{"formula": "Pm-3m CoAl(110) on Cmcm Sr3Sn2O7(100)", "xc": "ML-r²SCAN+rVV10 with HSE06 band edges", "remark": "this method failed a lab check", "ΦBn [eV]": 0.36}
{"formula": "AlLa3O6", "sg": "Cmc2_1", "case": "Cl substitutional on O (Cl_O)", "xc": "ML-hybrid DFT (HSE06)", "remark": "further charges may be stable", "(−/0) defect level above the top of the valence band [eV]": 5.37}
{"formula": "Zn11Sn3Ge4Sb2Se10", "sg": "I-4m2", "case": "(103) surface", "xc": "ML-DFT (PBEsol)", "surface formation energy [J/m^2]": 0.56}
{"formula": "ordered Cd0.2Zn0.8Se", "sg": "I-4m2", "case": "Zn hopping between interstitial positions, ion charge: 2, path: the easiest", "xc": "ML-r²SCAN on a learned potential's paths", "activation energy for migration [eV]": 0.68}